These calculated values have been blurred a little, so none is exact

[approximate HSE06 hybrid DFT] ordered Hf0.5Zr0.5O2 [Pc], gallium–gallium defect pair (GaHf–GaHf), chemically ordered alloy (remark: some electrons of Ga_Hf–Ga_Hf(-4) may be the host's own): (4−/2−) level's depth below the conduction band minimum = 0.34 eV